A fitted model's guesses for known or invented materials

Formula; Symmetry; Functional; Result
ordered AgAlTe₀.₅S₁.₅; #5; ML-r2SCAN; electron polaron mass 0.25 m_e
Ca₂IrPtY; #146; ML-r2SCAN; permittivity at 633 nm (ε2) 14
Cl₂H₂Na₂O₄Sn₆; #26; ML-HSE06; predicted band gap with spin-orbit coupling 1.8 eV
Sc6PtSe2; P-62m; ML-r2SCAN; mean interband ε2 from 800 to 2500 nm 32